ML estimates for known or invented materials (not simulated directly).

## SnCoAgF6 [Cc, no. 9]
ML-r²SCAN+U results
energy of the next same-spin conduction band above the lowest conduction band: 0.04 eV

## Ta2Sc3NpBa6O18 [Fm-3m, no. 225]
ML-r²SCAN+U results
energy of the next same-spin conduction band above the lowest conduction band: 0.02 eV

## Nb8Fe3NiO24 [R3m, no. 160]
ML-r²SCAN+U results
energy of the next same-spin conduction band above the lowest conduction band: 0.03 eV

## KCoAg3C6N6 [P312, no. 149]
ML-DFT (r2SCAN) results
energy of the next same-spin conduction band above the lowest conduction band: 0.81 eV